# Predictions of a model fitted to DFT

BaSrMgSb2 [Cmc21] by ML-r²SCAN+rVV10 and r²SCAN => electron Frohlich coupling 0.9
SrCa2P2 [P-3m1] by ML-r²SCAN+rVV10 and r²SCAN => electron Frohlich coupling 1.5
Zr2TiO6 [C2/c] by ML-r2SCAN => electron Frohlich coupling 5
ScGa3O6 [P-1] by ML-r2SCAN => electron Frohlich coupling 1.4
Hg2TiO5 [Cmc21] by ML-r2SCAN => electron Frohlich coupling 2.5
LaGd2Ta3V6O27 [P4/nmm] by ML-r2SCAN => electron Frohlich coupling 3.6
Na2AcF5 [P212121] by ML-r2SCAN => electron Frohlich coupling 5
Ba4BiNTe [Fdd2] by ML-r²SCAN+rVV10 and r²SCAN => electron Frohlich coupling 1.3
Mg2Hf7O16 [R-3] by ML-r2SCAN => electron Frohlich coupling 5
ordered Al0.75In0.25AgTe0.5S1.5 [P-1] by ML-r²SCAN+rVV10 and r²SCAN => electron Frohlich coupling 0.6
Th2SnO5 [P-3m1] by ML-r2SCAN => electron Frohlich coupling 2.9
C12H17OP [P21] by ML-r²SCAN+rVV10 and r²SCAN => electron Frohlich coupling 3.0
CaGe(PaO4)2 [C2/m] by ML-r2SCAN => electron Frohlich coupling 8
In2Co4SiSn2Se2S7 [Cm] by ML-r2SCAN => electron Frohlich coupling 1.0
CuMnInTe3 [Cm] by ML-r²SCAN+rVV10 and r²SCAN => electron Frohlich coupling 0.25
La3AcO4Cl4 [Pmm2] by ML-r2SCAN => electron Frohlich coupling 3.2
ZnIn6Sb2AsP3 [Cmc21] by ML-r²SCAN+rVV10 and r²SCAN => electron Frohlich coupling 0.08
ZrSi2O6 [C2/c] by ML-r2SCAN => electron Frohlich coupling 7
NaHS2O7 [P-1] by ML-r2SCAN => electron Frohlich coupling 3.3
Hf3Mg2S4O4 [Cm] by ML-r2SCAN => electron Frohlich coupling 2.3
C8H12HgN2S2 [C2/c] by ML-r2SCAN => electron Frohlich coupling 4
BaCa2Sb2 [P-3m1] by ML-r²SCAN+rVV10 and r²SCAN => electron Frohlich coupling 1.3
Cd2PbO4 [Pbam] by ML-r2SCAN => electron Frohlich coupling 0.8
Sm21Cu2Sb7Ru2S21O26 [P-1] by ML-r2SCAN => electron Frohlich coupling 3.1